ML-r2SCAN+rVV10 gives Zn (0001) on β-NaFeO2-structured MgSiN$_{2}$ (100) (remark: this method failed a lab check) a work of separation of 1.37 J/m2. ML-r2SCAN predicts that glassy Y$_{0.67}$Si$_{0.33}$O$_{1.665}$ (remark: a learned potential made the glass) has a predicted energy gap including band tails of 4.45 eV. ML-r2SCAN gives BiAsO4 [P21/c] an ε$_{∞}$ (r2SCAN) of 4.55. ML-r2SCAN predicts that Ca$_{3}$Mn$_{3}$AlO$_{10}$ [#147] has a ΔH$_{f}$ of -2.69 eV/atom. ML-r2SCAN gives SrBa$_{4}$Co$_{4}$ [#87] a predicted energy band gap of 0.00 eV. ML-r2SCAN predicts that crystalline Nb3TiN4 on amorphous HfSiO4 with 4.5 O/nm² between them (remark: a learned potential made the glass) has a work per unit area to separate the interface without relaxation of 2.69 J/m2. ML-r2SCAN+rVV10 with HSE06 band edges predicts that single-layer MoSSe (Se side down) in contact with Rh (100) (remark: this method failed a lab check) has a Φ$_{Bn}$ of 1.04 eV. ML-BEEF-vdW, on RPBE's structures predicts that a (110) slab of Ru$_{2}$O$_{5}$ [#15] has a BEEF-vdW oxygen adsorption energy E$_{ads}$ of 2.45 eV.